Surrogate-model predictions

1. monoclinic HfO2 in P21/c, first-neighbour pair formed by Nb on the Hf sublattice and W occupying one Hf site: estimated HSE06 (remark: shallow levels aren't counted) +2/+1 thermodynamic level below the CBM 2.39 eV
2. wurtzite AlN in P63mc, H_i defect adjacent to Se on the N sublattice: surrogate HSE06 (remark: shallow levels aren't counted) charge transition level (+2/0) below the conduction band minimum 2.99 eV